Approximate values from a learned model for real and hypothetical materials (not simulated directly):

At the ML-r2SCAN+U+rVV10 level, W3Li4O8 (Pnma) shows a B_0 of 133 GPa.
According to ML-r2SCAN, ZnSi2CN4 (Pnma) has a B_0 of 143 GPa.
According to ML-r2SCAN, Mg3La3Ba2 (Immm) has a B_0 of 22 GPa.
At the ML-r2SCAN+rVV10 level, InGaTe2 (P21/c) shows a B_0 of 21 GPa.